Estimates for ideal, clean interfaces

{"formula": "I-4 Ni3P(110) on P6/mmm VB2(10-12)", "xc": "ML-r²SCAN+rVV10", "W_sep [J m⁻²]": 3.75}